Estimated by a model fitted to DFT

1. film of hexagonal molybdenum diselenide (0001) on rhombohedral RbLaO2(10-14): estimated r²SCAN+rVV10 work of separation 0.43 J/m²
2. P4/mbm Mo3B2(201) on Imm2 Cu2SnTe3(010): estimated r²SCAN+rVV10 work of separation 2.22 J/m²
3. film of cubic YbPd(111) on tetragonal copper dialuminide (110): estimated r²SCAN+rVV10 work of separation 3.4 J/m²
4. film of cubic MgPd(111) on orthorhombic hafnium digermanide (010): estimated r²SCAN+rVV10 work of separation 2.79 J/m²
5. film of tetragonal tetrapalladium sulfide (100) on cubic praseodymium hexaboride (111): estimated r²SCAN+rVV10 work of separation 3.14 J/m²
6. film of orthorhombic Zr2Se(100) on hexagonal NbAu2(10-10): estimated r²SCAN+rVV10 work of separation 3.05 J/m²
7. film of cubic cobalt(111) on tetragonal copper gallium sulfide (101): estimated r²SCAN+rVV10 (remark: this method failed a lab check: work of separation) work of separation 1.96 J/m²
8. film of tetragonal NbIr(110) on orthorhombic antimony selenide (100): estimated r²SCAN+rVV10 (remark: this method failed a lab check: work of separation) work of separation 2.51 J/m²
9. I4/mmm TaNi2(110) on Pna21 BeSiN2(010): estimated r²SCAN+rVV10 (remark: this method failed a lab check: work of separation) work of separation 2.83 J/m²
10. film of hexagonal pentatitanium trisilicide (10-10) on tetragonal hafnium oxide (100): estimated r²SCAN+rVV10 (remark: this method failed a lab check: work of separation) work of separation 2.89 J/m²
11. film of rhombohedral Zr3O(0001) on orthorhombic SrCaGe(001): estimated r²SCAN+rVV10 (remark: this method failed a lab check: work of separation) work of separation 1.72 J/m²
12. P63/mmc Hf(10-10) on I41/amd YSi2(103): estimated r²SCAN+rVV10 work of separation 3.17 J/m²